Task: estimate the ML-r2SCAN result for monoclinic Al4Ti2SnO12 (C2, #5).
Answer: high-frequency dielectric constant 4.0

Q: What does ML-r2SCAN+rVV10 give for tetragonal PtS(121) surface (P42/m, #84)?
A: The surface energy γ is 1.4 J/m².

Q: What does ML-r2SCAN+rVV10 give for the NiTe2/ML phosphorene junction?
A: The work per unit area to rigidly separate the interface is 0.3 J/m².

Q: What does ML-HSE06 give for a neutral missing O atom in monoclinic Hf6P3N3Cl2O2 (P21/m, #11) (O-rich chemical potentials)?
A: The formation energy E_f is 5.7 eV.